Values estimated by a neural network (not first-principles results):

Calculations on the (11-24) face of YCo2 in P63/mmc, no. 194 with ML-r2SCAN yield a surface energy γ of 1.5 J m⁻².

Calculations on crystalline PtRe on amorphous ZrO2 with 7 O/nm² between them with ML-r2SCAN (remark: a learned potential made the glass) yield a work of adhesion Wad for rigid separation of 2.2 J m⁻².

With ML-r2SCAN+rVV10, we obtain for TiO2(112) (I41/amd)/cubic SrO(100) (remark: this method failed a lab check) a work of separation W_sep of 0.5 J m⁻².

With ML-r2SCAN, we obtain for the (0001) face of Sc4Cr3CoN8 in R-3m, no. 166 an Ead of C using r²SCAN of 2.5 eV.

Calculations on YHf14Mg2B14Mo7 in Cm, no. 8 with ML-r2SCAN, quasi-harmonic to first order yield a direction-averaged linear expansion coefficient αL(300 K) computed with the r2SCAN functional of 6 ppm/°C.

Calculations on Ba2TiSe5 in P21/c, no. 14 (300 K) with ML-r2SCAN+rVV10 yield a kL (no isotope scattering) of 0.7 W/(m K).

Calculations on TiO2(100) (rutile structure) covered by Pb(111) with ML-r2SCAN+rVV10 with HSE06 band edges yield a barrier height ΦBn of 0.3 eV.

With ML-HSE06, we obtain for Fe8Cu3GeP6O29 in P21/c an ε_inf of 3.5.

With ML-r2SCAN, we obtain for the (112) surface of MnSi3C2N2 in P-4m2 an E_vac − E_VBM of 4.9 eV.

With ML-r2SCAN, we obtain for Zr2Ta4Ga3Ac3 in C2/c, no. 15 a plasma energy of 2.2 eV.

Calculations on the (110) face of CsTaWO6 in Imma, no. 74 with ML-r2SCAN yield a surface energy γ of 0.9 J m⁻².

With ML-r2SCAN+rVV10, we obtain for a-Te0.63S0.21Ge0.16 (remark: a learned potential made the glass) a mass density of 4.9 g/cm3.

Calculations on Vac_S in ordered CuAlS0.5Se1.5 in C2, no. 5 with ML-DD-RSH-CAM (remark: further charges may be stable) yield a (0/-) level relative to the valence band maximum of 2.3 eV.

Calculations on amorphous Ta61Al28Ge5Si6 oxide with ML-r2SCAN+rVV10 (remark: a learned potential made the glass) yield a mass density of 6.2 g/cm3.

Calculations on Cu12Se8BrF3 in Pm-3m with ML-rev-vdW-DF2 yield a ΔHf of -0.4 eV/atom.

Calculations on H_i in GaY3O6 in Cm, no. 8 with an ML model of the study of a defect (r2SCAN, against HSE06's band edges, with one trapped carrier's self-interaction removed) (remark: further charges may be stable) yield a ΔHf of the defect at EF = E_VBM + Eg/2 in its most favorable growth limit of 0.8 eV.

Calculations on Mg4Pd4GeP3 in P-43m with ML-r2SCAN+rVV10 yield a predicted energy gap of 0.0 eV.

Calculations on a-Se0.7Ge0.17As0.13 with ML-r2SCAN+rVV10 (remark: a learned potential made the glass) yield a ΔEf of -0.1 eV/atom.

With ML-r2SCAN, we obtain for Vac_P× in ZrP in P63/mmc, no. 194 (μ_P at the P-rich limit) an energy of formation of 4.0 eV.

Calculations on Pnma Pt3Ge2(100) on R3m InGaZnO4(11-20) with ML-r2SCAN+rVV10 (remark: this method failed a lab check) yield a work of separation W_sep of 1.6 J m⁻².

Calculations on Ir(001) on Hf-ended SrHfO3(010) (orthorhombic perovskite structure) with ML-r2SCAN+rVV10 with HSE06 band edges yield a barrier height ΦBn of 3.1 eV.

With ML-r2SCAN, we obtain for Ti4InBi in Cmmm a plasma energy of 2.5 eV.

With ML-r2SCAN+rVV10 with HSE06 band edges, we obtain for CaMoO4(001) (scheelite type) covered by Ir(111) a barrier height ΦBn of 1.0 eV.

Calculations on BaHgP2O7 in P-1 with ML-r2SCAN yield an ε_inf of 3.1.

With ML-r2SCAN, we obtain for Y2HfCrN4 in P2/m, no. 10 a ΔHf of -1.6 eV/atom.

Calculations on a-H0.42Nb0.36C0.22 (ρ = 2.288 g/cm³) with ML-r2SCAN (remark: a learned potential made the glass) yield an εs of 16.

Calculations on the (001) face of ordered Sr3Zr0.5Ti1.5O7 in P-1, no. 2 (from the bulk band edges) with ML-HSE06 yield an E_vac − E_VBM of 4.9 eV.

With ML-r2SCAN, quasi-harmonic to first order, we obtain for BaCu2O4 in I41/a, no. 88 a direction-averaged linear expansion coefficient αL(300 K) computed with the r2SCAN functional of 8 ppm/°C.

Calculations on the (01-11) face of Hf4V4GaCu3 in P-3m1, no. 164 with ML-r2SCAN yield a work function of 3.7 eV.

Calculations on KNbO3/Ba0.5Pb0.5TiO3 on KTa0.5Nb0.5O3(001) with an ML model of a dielectric-dependent hybrid with spin–orbit coupling (remark: this method failed a lab check) yield a valence band offset Ev(KNbO3) − Ev(Ba0.5Pb0.5TiO3) of -0.7 eV.

Calculations on Pnnm CuSe2(010) on C2/m HgCdO2(100) with ML-r2SCAN+rVV10 (remark: this method failed a lab check) yield a work of separation W_sep of 0.5 J m⁻².

Calculations on CuRh2P3 in Cc, no. 9 with ML-r2SCAN+rVV10 yield a shear modulus of 63 GPa.